Estimates, from a fitted model

For each compound: ML-estimated dielectric constant; ML-estimated average atomic volume [Å³]
Ba₁.₇Ca₀.₃TbTaCe₀.₀₁₈O₆.₀₄: 35 15.01
PbSn₀.₀₇Ti₀.₉₃O₃: 120 12.85
AlLuS₃: 12 21.9
C₈H₂Cl₄Na₂O₆Ti: 5.3 15.64
Bi₀.₃₇Ga₀.₆₃AsO₄: 19 12.35
BiFe₀.₂₈Sc₀.₇₂O₃: 41 13.53
Ni₃P₂N₂F₁₀: 4.8 11.80
CuBiSe2: 39 24.3
GdSiTaO₆ (#60): 19 12.13
La₂Rb₃B₃O₉: 10 15.73
Y2MnCuO6: 17 11.12
SbBr5: 6.0 36.6
P2Se2O11: 7.2 12.27
Ba₂LaS₄: 18 27.9
SrMgSi: 26 25.4
Ca4NdLa3O10: 25 15.59
Ba₂Zn₀.₉₆Ge₂Pb₀.₀₄O₇: 9 16.25
Na₂Lu₂Gd₂O₁₀Te: 16 13.22
Ba₀.₈₂Ca₀.₁₈ZrO₃: 53 14.49
BaTiGe₃O₉: 12 14.12
ScEu₄P₃O₁₀: 11 14.20
TiNaYbO₄: 21 12.09
Zn₀.₇Hg₀.₃Se: 12 24.1
Hf₀.₉Y₀.₁O₁.₉₄₃: 24 11.63